These calculated values have been blurred a little, so none is exact

HfO2 (Pca21), 1NN complex of Y occupying one Hf site with one F atom in place of a host O atom by approximate HSE06 -> location of ε(0/-2) above the valence band edge 5.13 eV
4H-SiC, B on Si's site next to interstitial O by approximate HSE06 (remark: B_Si–O_i(+1) can rearrange into a lower defect; B_Si–O_i can rearrange into a lower defect) -> +1/0 level, VBM-referenced 0.88 eV
bixbyite Sc2O3, H in interstitial configuration [+1] by approximate r2SCAN -> migration barrier (in all three dimensions) 0.64 eV
diamond cubic Si (Fd-3m), H at an interstitial site as a nearest neighbour of the F_i defect by approximate HSE06 (remark: at or just beyond a band edge in HSE06) -> position of the +2/0 level above the VBM 0.21 eV
bixbyite Y2O3, germanium in place of one yttrium atom paired with nitrogen replacing an oxygen atom by approximate HSE06 -> ε(+1/0) − E_V 2.36 eV
β-Ga2O3, 1NN complex of Ge on the Ga sublattice with Zr on the Ga sublattice by approximate HSE06 (remark: at or just beyond a band edge in HSE06) -> +2/0 ionization level above the VBM 4.26 eV
wurtzite AlN, Ti_Al-Y_Al complex by approximate HSE06 -> transition level above valence band (+1/0) 3.34 eV
bixbyite In2O3, Mo substituting for In and the C_O substitutional defect on neighbouring sites by approximate HSE06 (remark: the host may rearrange around C_O–Mo_In(+8); C_O–Mo_In(+8) may not be converged; C_O(+5) may not be converged; a level of C_O–Mo_In may be missing) -> binding energy for C_O(+5) + Mo_In(+3) → C_O–Mo_In(+8) -4.79 eV